Crystal, Symmetry, Theory, Theoretical density [g/cm^3]
orthorhombic CrVTa, "Imma, No. 74", ML-r2SCAN, 11
tetragonal Th₆B₃₀AuS₂, "P4/mmm, No. 123", ML-r2SCAN, 7.5